Estimates, from a fitted model

For each compound: ML-estimated in-plane lattice constant [Å]; ML-estimated Hill shear modulus [GPa]; ML-estimated Debye temperature [kelvin]; ML-estimated melting point [kelvin]; ML-estimated mean atomic volume [Å³]
Ba4CsO12Ta3 (P63mc): 5.94, 51, 320, 1900, 15.89
cubic Ge4Na15 (I-43d, cubic): 9.8, 10, 250, 780, 28.0
hexagonal Fe9I3Mo16 (P6_3/m, hexagonal): 8.0, 59, 320, 1700, 15.52
cubic Pr4RhRu (F-43m, cubic): 12.0, 17, 160, 1000, 26.7
cubic PtZn3 (Pm-3n, cubic): 4.44, 39, 270, 1200, 14.52
cubic Lu0.64Ti0.36Ni0.98Sn (F-43m, cubic): 6.6, 55, 300, 1500, 19.06
cubic Nb3.34Pt0.66 (Pm-3n, cubic): 5.34, 80, 330, 2200, 17.41
hexagonal B4GdK (P6/mmm, hexagonal): 3.95, 90, 560, 2100, 13.21
cubic Sr0.77In0.23 (Fm-3m, cubic): 9.1, 9, 160, 1000, 43.3
tetragonal Mn2Ni0.9Pd0.1Br2O2 (I4/mmm, tetragonal): 4.03, 21, 230, 1300, 17.64
KZr2As3O12 (R-3c): 8.3, 36, 400, 1700, 15.87
cubic Al3CoIn (Pm-3m, cubic): 5.34, 58, 390, 1100, 16.53
rhombohedral PbBi0.86Sb1.14Te4 (R-3m, rhombohedral): 4.34, 20, 160, 870, 32.7
Rb6HgO4 (P63mc): 8.6, 12, 170, 900, 23.9
cubic Er0.2Y2.8AlC (Pm-3m, cubic): 5.49, 63, 400, 1800, 22.6
cubic Ta2.85Cs0.15Sb (Pm-3n, cubic): 6.10, 66, 240, 2200, 19.42